Task: estimate the ML-r2SCAN+U result for tetragonal Nb1 Ni1 O4 (I41md) (T/K = 300).
Answer: κ_lat without phonon-isotope scattering 6.2 W/(m·K)

Q: What does ML-r²SCAN give for ZrF4 (P21/c) (at 300 K)?
A: The κ_lat without phonon-isotope scattering is 4.2 W/(m·K).